In₀.₁₂₅Ga₀.₈₇₅As₀.₈₁₂₅Sb₀.₁₈₇₅/Al₀.₅Ga₀.₅As₀.₄₃₇₅Sb₀.₅₆₂₅ heterojunction grown on GaAs₀.₆₂₅Sb₀.₃₇₅(110) | ML-HSE06 + spin-orbit coupling (remark: this method failed a lab check) | electron barrier from In₀.₁₂₅Ga₀.₈₇₅As₀.₈₁₂₅Sb₀.₁₈₇₅ into Al₀.₅Ga₀.₅As₀.₄₃₇₅Sb₀.₅₆₂₅ 0.69 eV
MgSe/Al₀.₁₈₇₅Ga₀.₈₁₂₅Sb heterojunction grown on In₀.₃₇₅Al₀.₆₂₅As(001) | ML-HSE06 + spin-orbit coupling (remark: this method failed a lab check) | electron barrier from MgSe into Al₀.₁₈₇₅Ga₀.₈₁₂₅Sb -0.04 eV
In0.125Al0.5Ga0.375As/Al0.25Ga0.75As0.5625Sb0.4375 on InP(001) | ML-HSE06 + spin-orbit coupling (remark: this method failed a lab check) | electron barrier from In₀.₁₂₅Al₀.₅Ga₀.₃₇₅As into Al₀.₂₅Ga₀.₇₅As₀.₅₆₂₅Sb₀.₄₃₇₅ 0.04 eV
In0.5Al0.5As0.625Sb0.375/InAs on InP(001) | ML-HSE06 + spin-orbit coupling (remark: this method failed a lab check) | electron barrier from In₀.₅Al₀.₅As₀.₆₂₅Sb₀.₃₇₅ into InAs -0.86 eV
Ge/In₀.₃₇₅Ga₀.₆₂₅P heterojunction grown on Si₀.₂₅Ge₀.₇₅(001) | ML-HSE06 + spin-orbit coupling (remark: this method failed a lab check) | electron barrier from Ge into In₀.₃₇₅Ga₀.₆₂₅P 0.20 eV
Zn0.625Cd0.375S/Al0.6875Ga0.3125As0.5625P0.4375 on Zn0.625Cd0.375S(001) | ML-HSE06 + spin-orbit coupling (remark: this method failed a lab check) | electron barrier from Zn₀.₆₂₅Cd₀.₃₇₅S into Al₀.₆₈₇₅Ga₀.₃₁₂₅As₀.₅₆₂₅P₀.₄₃₇₅ 0.33 eV
Zn0.3125Cd0.125Mg0.5625S0.4375Se0.5625/In0.25Al0.6875Ga0.0625As0.9375P0.0625 on InP(001) | ML-HSE06 + spin-orbit coupling (remark: this method failed a lab check) | electron barrier from Zn₀.₃₁₂₅Cd₀.₁₂₅Mg₀.₅₆₂₅S₀.₄₃₇₅Se₀.₅₆₂₅ into In₀.₂₅Al₀.₆₈₇₅Ga₀.₀₆₂₅As₀.₉₃₇₅P₀.₀₆₂₅ 0.12 eV
Al0.5Ga0.5P/In0.125Ga0.875As on GaAs(110) | ML-HSE06 + spin-orbit coupling (remark: this method failed a lab check) | electron barrier from Al₀.₅Ga₀.₅P into In₀.₁₂₅Ga₀.₈₇₅As -0.15 eV